crystal, method, remark, valence band lineup (film measured from the substrate) [eV]
Y₂Si₂O₇(110)/K₃Bi(0001) heterojunction, ML-r²SCAN+rVV10 with HSE06 band edges, -, -4.5
BaSrTi₂O₆(110) [perovskite (100)]/MgS(100) heterojunction, ML-r²SCAN+rVV10 with HSE06 band edges, -, -1.8
"GaP(110)/rhombohedral B₂O₃(011̄2) heterojunction, lattice match 2", ML-r²SCAN+rVV10 with HSE06 band edges, -, 3.6
CaSe(100)/Ca₄Al₆O₁₃(100) heterojunction, ML-r²SCAN+rVV10 with HSE06 band edges, -, 2.7
MoO₃(100)/BiGaO₃(100) heterojunction, ML-r²SCAN+rVV10 with HSE06 band edges, -, -2.4
SrTa₂O₆(100)/NiF₂(110) heterojunction, ML-r²SCAN+rVV10 with HSE06 band edges, -, -0.4
AlTaO₄(010)/SrO₂(001) heterojunction, ML-r²SCAN+rVV10 with HSE06 band edges, -, -0.7
InSb(110)/Si₂CN₄(100) heterojunction, ML-r²SCAN+rVV10 with HSE06 band edges, -, 2.0
NdPdBi(110)/BaTiF₆(011̄2) heterojunction, ML-r²SCAN+rVV10 with HSE06 band edges, 4f levels left out, 6.2
MgTe₂O₅(110)/LiAlGe(110) heterojunction, ML-r²SCAN+rVV10 with HSE06 band edges, -, -2.1
Cu₂HgSiSe₄(010)/Te(101̄0) heterojunction, ML-r²SCAN+rVV10 with HSE06 band edges, -, -0.7
Pm-3m LaAlO3(100) on P63/mmc MoSe2(0001), ML-r²SCAN+rVV10 with HSE06 band edges, -, -1.1